ML estimates for possibly hypothetical materials:

ML-r²SCAN+rVV10 run on GaTe (P63/mmc) (remark: without LO-TO splitting) finished: highest zone-center phonon = 283 cm⁻¹
ML-DFT (r2SCAN) run on Zr3N2C (P-3m1, trigonal) finished: plasma frequency = 6.88 eV
ML-DFT (r2SCAN) run on Mg2Cu3Au3 (I4mm), Au and Mg on each other's sites, charge: 0 finished: energy to exchange two nearby atoms = 0.39 eV
ML-r²SCAN with HSE06 band edges run on SrGaTaO5 (strontium gallium tantalum oxide) (C2/c, monoclinic), lithium atom occupying a strontium lattice site, optimal growth conditions for forming the defect (remark: further charges may be stable) finished: formation energy with Fermi level in mid gap = 0.99 eV